Values estimated by a neural network for known or invented materials (not simulated directly).

With ML-r2SCAN+rVV10, we obtain for a bilayer of LiI(H2O)2 (remark: this method failed a lab check) a work of separation of 0.346 J/m².
With ML-r2SCAN+rVV10, we obtain for a bilayer of BaSnF4 (remark: this method failed a lab check) a work of separation of 0.322 J/m².
Calculations on bilayer LaS3 with ML-r2SCAN+rVV10 (remark: this method failed a lab check) yield a work of separation of 0.303 J/m².
With ML-r2SCAN+rVV10, we obtain for a bilayer of MgAl2Se4 (remark: this method failed a lab check) a work of separation of 0.234 J/m².
Calculations on a bilayer of Ta2TeS2 with ML-r2SCAN+rVV10 (remark: this method failed a lab check) yield a work of separation of 0.362 J/m².
Calculations on a bilayer of NiC2N2Se2 with ML-r2SCAN+rVV10 (remark: this method failed a lab check) yield a work of separation of 0.231 J/m².
With ML-r2SCAN+rVV10, we obtain for a bilayer of TaOsTe4 (remark: this method failed a lab check) a work of separation of 0.364 J/m².
With ML-r2SCAN+rVV10, we obtain for a bilayer of ThTe2 (remark: this method failed a lab check) a work of separation of 0.255 J/m².